Task: estimate the ML-HSE06 result for a (101)-oriented AgZn2GaTe4 surface (space group #121) (from the bulk band edges).
Answer: electron affinity (EA) 3.8 eV

Task: estimate the ML-r²SCAN+rVV10 result for a (0001)-oriented RbSbS2 surface (space group #166) (from the bulk band edges).
Answer: electron affinity (EA) 0.8 eV

Task: estimate the ML-r2SCAN result for a (021)-oriented Ba4MnGa2Se6F4 surface (space group #64) (from the bulk band edges).
Answer: electron affinity (EA) 2.2 eV

Q: What does ML-HSE06 give for a (110)-oriented Ba2ZnO3 surface (space group #71) (from the bulk band edges)?
A: The electron affinity (EA) is 1.2 eV.